| Compound | Functional | Remark | Estimated E_g (Tauc) [eV] |
|---|---|---|---|
| amorphous Si23W5Se72 | ML-r²SCAN with HSE06's shift | a learned potential made the glass; this method failed a lab check | 1.77 |